Estimates for ideal, clean interfaces

estimated r²SCAN+rVV10 gives rhombohedral Pt3Te4 (0001) on cubic PdGa (100) a work of separation of 1.07 J/m².